Approximate values from a learned model for materials that may not exist (not simulated directly):

When Sr3MnO4 in Pmn21, no. 31 is calculated with ML-r²SCAN, the bulk modulus B0 is 86 GPa. When Sb4As3Se in Pca21, no. 29 is calculated with ML-r2SCAN+rVV10, the plasma energy ħω_p is 4.45 eV. When a (01-1) slab of Ag2CaSnSe4 in P-1, no. 2 is calculated with an ML model of the study of adsorption in HSE06 (starting from r2SCAN+rVV10's structures), the E_ads(O) from HSE06 is 1.68 eV. We ran ML-r²SCAN on a film of Ir3Pt on a-Al2O3 (remark: a learned potential made the glass) and found that its W_sep (unrelaxed) is 1.34 J/m². When ErTi3Al3O10F4 in Pnma, no. 62 is calculated with ML-r²SCAN, the mh* is 3.5 m_e. When Sc2MgB6 in P6/mmm, no. 191 is calculated with ML-r²SCAN, the direction-averaged coefficient of linear thermal expansion (CLTE) at 300 K is 7.1 ×10⁻⁶ K⁻¹. We ran an ML model of a dielectric-dependent hybrid + spin-orbit coupling on the K0.5Na0.5TaO3–Ba0.5Ca0.5Zr0.25Hf0.75O3 heterointerface on a (001) Sr0.5Ca0.5Zr0.5Ti0.5O3 substrate (remark: this method failed a lab check) and found that its CBO (Ba0.5Ca0.5Zr0.25Hf0.75O3 relative to K0.5Na0.5TaO3) is 1.75 eV. We ran ML-r2SCAN with HSE06 band edges on H_i in double perovskite Ba2HoRuO6 (remark: further charges may be stable; 4f levels left out) and found that its charge-state transition level (+1/0) referenced to the VBM is 2.06 eV. When a (11-1) slab of ZnGaSnSb3 in Cm, no. 8 (from the bulk band edges) is calculated with ML-r2SCAN+rVV10, the IP is 4.51 eV. We ran ML-r²SCAN on Ba4SnGe in C2/c, no. 15 and found that its bulk modulus B0 is 19.1 GPa. When a (101) slab of zirconia in I41/amd, no. 141 is calculated with ML-r2SCAN+rVV10, the IP is 7.49 eV. When In(101) deposited on Li2CO3(001) is calculated with ML-r2SCAN+rVV10 with HSE06 band edges, the φBn is 3.33 eV.